Estimated by a model fitted to DFT

At the ML-estimated HSE06 level, an interstitial N atom and In substituting for Hf on neighbouring sites in monoclinic HfO2 in P21/c shows a fixed-charge binding energy (q = -4) of -0.42 eV.